Crystal, Space group, Theory, Result
cubic WGa3, Pm-3m, ML-r2SCAN meta-GGA, ε_2^inter(2 eV) 16.1
monoclinic Ta6Ti4In5Sb5Pt10, C2/c, ML-r2SCAN meta-GGA, Fröhlich electron-phonon coupling parameter for holes 0.32
Zr12Co6Sb, Im-3, ML-r2SCAN meta-GGA, formation enthalpy with spin-orbit coupling -0.24 eV per atom
rhombohedral Sc4NiCu2, R-3m, ML-r2SCAN meta-GGA, average interband dielectric loss factor ε″ over the 800–2500 nm band 35.4
orthorhombic TaNbVRu, C222_1, ML-r2SCAN meta-GGA, RMS Fermi velocity 5.65 ×10⁵ m/s
cubic MgIrPtIn, F-43m, ML-r2SCAN meta-GGA, ε_2^inter(1.5 eV) 18.3
cubic Sr2TiO4, Fd-3m, ML-r2SCAN meta-GGA, highest Γ-point LO phonon wavenumber 784 cm⁻¹
orthorhombic C4H4As2N2O6, Pbca, ML-r2SCAN+rVV10 shifted to the HSE06 gap, Δn at 589 nm 0.109